Estimates, from a fitted model

# ML-estimated ε_0; ML-estimated polycrystalline shear modulus [GPa]
LiGeLa0.04B0.96O4: 6.6, 58
AgHO4Se: 7.6, 10
TaRhSr4O8: 15, 69
Be0.13Zn0.87O: 8, 51
Pb0.09Mg1.71Fe0.22SiO4: 8, 74
TiZr3K4C4O18: 17, 37
Sr5Ta3.06Nb0.94O15: 34, 66
Nb3NdBa3O12: 43, 57
Ba2Mg0.99Zn0.01WO6 (Fm-3m): 18, 80
AgYSr3Te5: 14, 21
AgO7P2Pr: 10, 35
ReTb2O5: 17, 79
CeTiSnO6: 29, 73
Sr0.99Ba0.01Se: 9, 29
Gd5Ba6B3O18: 18, 46
IF3: 5.3, 9
SeF5.2Cl0.8: 4.2, 4.3
Nd2C4O11: 8, 30
Ta2CaSrO7: 41, 79
SrZrGe4O11: 12, 38
Pb3Se4: 65, 15
PbTeSO6: 24, 20
Nb2Cd2Co4C2O9: 18, 52
TbCaClO2: 12, 41